Machine-learning estimates, not calculations

Q: What does estimated HSE06 give for a single Mn atom replacing Si as a nearest neighbour of an extra Si atom between lattice sites in silicon?
A: The neutral-state association energy is 1.92 eV.

Q: What does ML-HSE06 give for a complex of B replacing an Al atom and P in place of one O atom in α-Al2O3?
A: The energy lowering upon pairing, B_Al(-2) + P_O(-1) → B_Al–P_O(-3) is 0.74 eV.

Q: What does surrogate HSE06 give for B substituting for In and interstitial Mn on neighbouring sites in zinc-blende InP?
A: The binding energy (Fermi level at mid-gap) is 0.45 eV.

Task: estimate the ML-predicted HSE06 result for the Mg_Si-Sr_Si complex in α-quartz SiO2 (remark: shallow levels aren't counted).
Answer: transition level above valence band (-2/-4) 5.06 eV